Machine-learning estimates, not calculations

At the ML-r2SCAN+rVV10 level, the tetragonal CuBSe₂(110)/cubic Y₂Ti₂O₇(110) interface shows a W_sep of 0.36 J/m2.

At the ML-r2SCAN+rVV10 level, the AlB2-type YbSi₂(10-11)/orthorhombic KCuO₂(110) interface (remark: this method failed a lab check: work of separation) shows a W_sep of 0.88 J/m2.

At the ML-r2SCAN+rVV10 level, Pm-3m LaCd(110) on Fm-3m Pt(111) shows a W_sep of 4.03 J/m2.

According to ML-r2SCAN+rVV10, the face-centered cubic Rh(111)/full-Heusler Co₂FeAl(111) interface has a W_sep of 4.78 J/m2.

According to ML-r2SCAN+rVV10, the pyrite-type PdAs₂(110)/L12 Ni₃Si(110) interface has a W_sep of 3.27 J/m2.

According to ML-r2SCAN+rVV10, the cubic ThN(100)/orthorhombic Cu₃Sn(100) interface has a W_sep of 2.13 J/m2.

According to ML-r2SCAN+rVV10, the tetragonal SrS₂(001)/tetragonal MnO₂(100) interface has a W_sep of 1.33 J/m2.

According to ML-r2SCAN+rVV10, Pm-3m TmMg(110) on P63/mmc Ti2AlC(0001) has a W_sep of 2.98 J/m2.

At the ML-r2SCAN+rVV10 level, Fm-3m Ni(100) on Fm-3m La(100) shows a W_sep of 3.74 J/m2.

According to ML-r2SCAN+rVV10, the monoclinic PrCuS₂(001)/β-Li₃Sb(110) interface has a W_sep of 0.83 J/m2.

At the ML-r2SCAN+rVV10 level, the hexagonal Tm(0001)/chalcopyrite AgGaTe₂(101) interface (remark: this method failed a lab check: work of separation) shows a W_sep of 2.34 J/m2.

According to ML-r2SCAN+rVV10, Cd(0001) on La2SiO5(−101) (X1 oxyorthosilicate structure) (remark: this method failed a lab check: a work of adhesion's change between two substrates) has a W_sep of 0.54 J/m2.

At the ML-r2SCAN+rVV10 level, the hexagonal WB₂(0001)/hexagonal LaZn₅(0001) interface shows a W_sep of 4.09 J/m2.

At the ML-r2SCAN+rVV10 level, Ce(111) in contact with TiO2-ended BaTiO₃(001) (remark: this method failed a lab check: a work of adhesion's change between two substrates) shows a W_sep of 2.92 J/m2.

According to ML-r2SCAN+rVV10, the rhombohedral NiS(11-20)/tetragonal Ba₂ZnN₂(001) interface (remark: this method failed a lab check: work of separation) has a W_sep of 1.22 J/m2.

According to ML-r2SCAN+rVV10, the antifluorite Rh₂P(111)/cubic GaAs(111)A interface (remark: this method failed a lab check: work of separation) has a W_sep of 1.86 J/m2.

According to ML-r2SCAN+rVV10, the hexagonal SrPd₅(11-21)/monoclinic ZrTe₃(001) interface has a W_sep of 1.56 J/m2.

According to ML-r2SCAN+rVV10, the hexagonal Nb₂AlC(0001)/orthorhombic Zn₂SnO₄(011) [spinel (111)] interface (remark: this method failed a lab check: work of separation) has a W_sep of 4.39 J/m2.

According to ML-r2SCAN+rVV10, the antifluorite Rh₂P(111)/L12 Ni₃Si(110) interface has a W_sep of 4.21 J/m2.

At the ML-r2SCAN+rVV10 level, Be(0001) in contact with Si-ended Mo₅Si₃(110) (remark: this method has passed no lab check, and failed one on pairs that react) shows a W_sep of 2.26 J/m2.

According to ML-r2SCAN+rVV10, the cubic TiN(100)/cubic CaSe(100) interface (remark: this method failed a lab check: work of separation) has a W_sep of 0.63 J/m2.

At the ML-r2SCAN+rVV10 level, the tetragonal Ti₂N(210)/Fe2P-type Pd₂Si(11-21) interface shows a W_sep of 3.59 J/m2.

According to ML-r2SCAN+rVV10, the tetragonal Ta₂B(101)/trigonal Ag₂F(10-10) interface has a W_sep of 3.35 J/m2.

According to ML-r2SCAN+rVV10, the α-Ta(110)/cubic Cs₂SnCl₆(111) interface (remark: this method failed a lab check: work of separation) has a W_sep of 1.86 J/m2.

At the ML-r2SCAN+rVV10 level, C2/c Bi2Ti4O11(100) on P4/nmm SnO(001) shows a W_sep of 0.22 J/m2.

According to ML-r2SCAN+rVV10, Fm-3m Co2MnAl(110) on P6/mmm YGa2(10-11) has a W_sep of 2.88 J/m2.

At the ML-r2SCAN+rVV10 level, the face-centered cubic Rh(110)/hexagonal Zr₅Si₃(0001) interface shows a W_sep of 5.63 J/m2.

At the ML-r2SCAN+rVV10 level, the hexagonal LaZn₅(11-21)/orthorhombic BeSiN₂(010) interface (remark: this method failed a lab check: work of separation) shows a W_sep of 1.97 J/m2.

According to ML-r2SCAN+rVV10, the cubic Laves phase HfMo₂(110)/orthorhombic Y₃TaO₇(100) interface (remark: this method failed a lab check: work of separation) has a W_sep of 2.7 J/m2.

According to ML-r2SCAN+rVV10, the hexagonal close-packed Lu(0001)/C54 RuAl₂(101) interface (remark: this method failed a lab check: work of separation) has a W_sep of 3.31 J/m2.

At the ML-r2SCAN+rVV10 level, the hexagonal BN(0001)/cubic CsF(100) interface shows a W_sep of 0.22 J/m2.

According to ML-r2SCAN+rVV10, the NaCl-type HgPo(110)/cubic BeS(110) interface (remark: this method failed a lab check: work of separation) has a W_sep of 0.3 J/m2.